ML-DFT (r2SCAN) gives the (010) surface of La5RuGe2 in Pbam a WF of 2.60 eV.